Formula  Symmetry  Functional  Vacuum work function [eV]
(0 0 1)-oriented tetragonal Ir5Sc4Zr surface  P4/mmm, #123  ML-r²SCAN  2.95